Surrogate-model predictions

compound  functional  ideal work of separation [J/m2]
I4/mcm Cr5B3(001) on a P4/nmm Ta2Se(001) substrate  ML-r2SCAN+rVV10  2.54